Estimated by a model fitted to DFT

[estimated HSE06] Hf1 O2 (Pca2_1, orthorhombic), diffusion of the Ba_Hf-V_Hf complex, polar orthorhombic, -6 charge state: migration barrier = 2.98 eV
[ML-estimated HSE06] alpha-Al2O3 (R-3c, rhombohedral), As-Co pair (As_Al–Co_i): E_bind (positive means attraction) for As_Al^•• + Co_i^•• → (As_Al–Co_i)^•••• = -1.53 eV
[estimated HSE06] diamond cubic Si (Fd-3m), Pd on Si's site next to interstitial Cu: E_bind (positive means attraction) for neutral defects = 1.05 eV
[ML-predicted HSE06] 4H-SiC, Ge-Mg pair (GeC–MgSi): E_bind (positive means attraction) for Fermi energy at mid-gap = 0.29 eV
[estimated HSE06] bixbyite In2O3 (Ia-3), Si on In's site next to Si on O's site: E_bind (positive means attraction) for Si_In^• + Si_O^•••••• → (Si_In–Si_O)^••••••• = -0.07 eV
[estimated HSE06] antiferrodistortive SrTiO3, Sb-Zr pair (SbSr–ZrSr): E_bind (positive means attraction) for Fermi energy at the conduction band edge = 0.3 eV
[ML-HSE06] wurtzite GaN, Sc-Cu pair (Sc_Ga–Cu_i) (remark: shallow levels aren't counted): E(+/-) - E_VBM = 3.08 eV
[surrogate HSE06] beta-Ga2O3 (C2/m), Cd on Ga's site next to Hf on Ga's site: E_bind (positive means attraction) for Fermi level at the host's own trapped hole's level = -0.16 eV
[ML-predicted HSE06] diamond-cubic Ge, Au-Te pair (AuGe–TeGe) (remark: shallow levels aren't counted): E(0/-) - E_VBM = 0.64 eV
[ML-estimated HSE06] ordered Hf0.5Zr0.5O2 (Pc, monoclinic), Al-vacancy pair (AlZr–VO), ordered alloy (remark: shallow levels aren't counted): E(-/3-) - E_VBM = 5.4 eV
[ML-predicted HSE06] c-BN, W-vacancy pair (WB–VN) (remark: shallow levels aren't counted): E(0/-) - E_VBM = 4.57 eV
[ML-HSE06] zinc blende GaP, Br-Ti pair (BrP–TiGa) (remark: shallow levels aren't counted): E(+/0) - E_VBM = 1.9 eV
[surrogate HSE06] CaF2 (Fm-3m), Mo migration by the interstitial mechanism, fluorite-type, charge +2: migration barrier = 1.98 eV
[surrogate HSE06] ZrSiO4 (I41/amd), vacancy of Zr next to interstitial O: E_bind (positive means attraction) for V_Zr′′ + O_i^× → (V_Zr–O_i)′′ = 2.39 eV
[ML-estimated HSE06] rutile GeO2 (P42/mnm), Ga on Ge's site next to interstitial O: E_bind (positive means attraction) for Ga_Ge′ + O_i^• → (Ga_Ge–O_i)^× = 0.74 eV
[ML-estimated HSE06] baddeleyite (ZrO2), In-N pair (InZr–NO) (remark: shallow levels aren't counted): E(6+/4+) - E_VBM = 0.33 eV
[surrogate r2SCAN] AlN (P63mc), S migration by the vacancy mechanism, wurtzite, on N's site, paired with a vacancy of N, charge +4: migration barrier = 2.96 eV
[ML-HSE06] alpha-quartz SiO2 (P3221), As on O's site next to Na on Si's site (remark: shallow levels aren't counted): E(0/-) - E_VBM = 3.63 eV
[surrogate HSE06] fluorite CeO2, vacancy-Ni pair (V_Ce–Ni_i): E_bind (positive means attraction) for V_Ce′′′′ + Ni_i^× → (V_Ce–Ni_i)′′′′ = 1.71 eV
[ML-predicted HSE06] tungstenite (WS2) (P6_3/mmc, hexagonal), Sn-Mn pair (Sn_W–Mn_i): E_bind (positive means attraction) for Fermi energy at the valence band edge = 1.27 eV
[ML-predicted r2SCAN] Mo1 S2 (P6_3/mmc, hexagonal), vanadium diffusing interstitially, bulk 2H, +2 charge state: migration barrier = 1.41 eV
[ML-estimated r2SCAN] Mg1 O1 (Fm-3m, cubic), S diffusing interstitially, rock-salt, -2 charge state: migration barrier = 1.84 eV
[surrogate HSE06] hafnon (HfSiO4), As-La pair (AsO–LaHf) (remark: shallow levels aren't counted): E(2+/+) - E_VBM = 2.06 eV
[ML-HSE06] anatase TiO2 (I41/amd), C on O's site next to interstitial H: E_bind (positive means attraction) for C_O^× + H_i^• → (C_O–H_i)^• = 0.9 eV
[ML-predicted r2SCAN] Te1 Zn1 (F-43m, cubic), diffusion of the F_Te-V_Te complex, zinc-blende, -1 charge state: migration barrier = 2.04 eV
[estimated r2SCAN] LiTaO3 (R3c), Si migration by the interstitial mechanism, rhombohedral, charge +4: migration barrier = 2.1 eV
[estimated HSE06] cubic Y2O3 (Ia-3, cubic), C-In pair (CO–InY): E_bind (positive means attraction) for C_O′′ + In_Y^× → (C_O–In_Y)′′ = 0.85 eV
[ML-HSE06] La2O3 (P-3m1), Ta migration by the interstitial mechanism, hexagonal, charge +5: migration barrier = 1.73 eV
[ML-predicted r2SCAN] Ni1 Si1 (Pnma, orthorhombic), diffusion of the Sr_Ni-V_Ni complex, orthorhombic: migration barrier = 2.59 eV